Estimated by a model fitted to DFT

Q: What does surrogate HSE06 give for the nearest-neighbour configuration of substitutional Be on the Sn site and a single S atom replacing O in romarchite (SnO)?
A: The charge-neutral pair binding energy is 0.51 eV.

Task: estimate the ML-HSE06 result for a single Fe interstitial immediately neighbouring the C_Si substitutional defect in zinc-blende SiGe (an ordered alloy).
Answer: binding energy with the Fermi level at the valence band's top 0.16 eV